Estimates, from a fitted model

O2PTl sample notes — ML-estimated formation energy should be -1.6 eV per atom.
It is well established that the ML-estimated band gap of Li0.03Na2.97Sb is 1.19 eV.